Learned estimates of DFT results for materials that may not exist (not calculations).

Within ML-HSE06, monoclinic C10H11N3O2S (Cc) is found to have a double refraction of 0.230.

Within ML-HSE06, trigonal Al2NbF9 (P-3m1) is found to have a double refraction of 0.003.

triclinic Na14Nb2Tl9P8N3 (P1) was studied in ML-HSE06, where its double refraction equals 0.476.

tetragonal HgCaO2 (I-42d) was studied in ML-HSE06, where its double refraction equals 0.053.

orthorhombic Hf10Mg5Zr2N4 (Pmn2_1) was studied in ML-r2SCAN, of the electrons alone, at long wavelengths, where its double refraction equals 0.261.

Within ML-HSE06, orthorhombic Sr2ZnO3 (Fddd) is found to have a double refraction of 0.023.

monoclinic ZrZnCu2P4O16 (C2/c) was studied in ML-HSE06, where its double refraction equals 0.254.

Within ML-HSE06, hexagonal LiMg4Co2H13 (P6_3/mmc) is found to have a double refraction of 0.124.

Within ML-HSE06, on the structure from r2SCAN+U, of the electrons alone, at long wavelengths, tetragonal MgV4FeNiO13 (P-4) is found to have a double refraction of 0.049.

Within ML-r2SCAN, cubic PbGe3S4F6 (Fm-3m) is found to have a double refraction of 0.010.

Within ML-r2SCAN and r2SCAN+rVV10, KBa2Br5 (I4/mcm) is found to have a double refraction of 0.013.

Within ML-HSE06, orthorhombic BaYAgTe2Se (Cmc2_1) is found to have a double refraction of 0.095.